* Mg3Al2SnPt in Imm2: ML-r2SCAN meta-GGA elastic modulus c44 31.8 GPa
* CoKF₄ in P4/n, tetragonal: ML-r²SCAN+U shifted to the HSE06 gap index of refraction at 589 nm 1.57